# ML estimates for known or invented materials (not simulated directly)

ML-r²SCAN+U run on LiLuMnO₃ (Cmcm) (remark: without LO-TO splitting) finished: top zone-centre optical mode = 655 cm-1
ML-DFT-r2SCAN run on BaB4O6F2 (P-1) (remark: without LO-TO splitting) finished: top zone-centre optical mode = 1476 cm-1
ML-r²SCAN+U run on BiCu₃Mn₄O₁₂ (C2/m) (remark: without LO-TO splitting) finished: top zone-centre optical mode = 640 cm-1
ML-r²SCAN+rVV10 run on Nb₂SiO₇ (C2) (remark: without LO-TO splitting) finished: top zone-centre optical mode = 1038 cm-1
ML-PBEsol+U run on Ca₂Pd₃O₈ (C2/m) (remark: without LO-TO splitting) finished: top zone-centre optical mode = 630 cm-1
ML-r²SCAN+U run on ZnCo(SeO4)2 (R-3) (remark: without LO-TO splitting) finished: top zone-centre optical mode = 909 cm-1
ML-r²SCAN+rVV10 run on W2TiO6 (P-6m2) (remark: without LO-TO splitting) finished: top zone-centre optical mode = 777 cm-1
ML-DFT-r2SCAN run on CdSiO3 (Pbca) (remark: without LO-TO splitting) finished: top zone-centre optical mode = 1091 cm-1
ML-r²SCAN+U run on Y6Ho3Ti3V2O24 (I4122) (remark: without LO-TO splitting) finished: top zone-centre optical mode = 843 cm-1
ML-DFT-r2SCAN run on Y4Zr6TeO20 (R-3) (remark: without LO-TO splitting) finished: top zone-centre optical mode = 719 cm-1
ML-DFT-r2SCAN run on Zn2GeTiN4 (I-4) (remark: without LO-TO splitting) finished: top zone-centre optical mode = 766 cm-1
ML-DFT-HSE06 run on AgOCN (P21/m) (remark: without LO-TO splitting) finished: top zone-centre optical mode = 2271 cm-1